A fitted model's guesses (not calculations):

rhombohedral HfNiSe2 in R-3m, rhombohedral; ML-r2SCAN+rVV10; D(EF) 0.17 per eV per atom